Output of a DFT surrogate

| Compound | Symmetry | Method | Bare Drude plasma energy [eV] |
|---|---|---|---|
| Ca4Pt3 | R-3m | ML-r²SCAN | 2.95 |
| orthorhombic Ba<sub>3</sub>Ag<sub>9</sub>Ga<sub>2</sub> | Immm, No. 71 | ML-r²SCAN | 3.42 |
| hexagonal Y<sub>10</sub>Te<sub>3</sub>As<sub>3</sub> | P-62m, No. 189 | ML-r²SCAN | 2.46 |
| hexagonal Co<sub>3</sub>Ni<sub>3</sub>Pt | P6<sub>3</sub>/m, No. 176 | ML-r²SCAN | 5.23 |